Cr3 Ir1 V4 (P4/mmm, No. 123) by ML-r²SCAN → plasma frequency 4.05 eV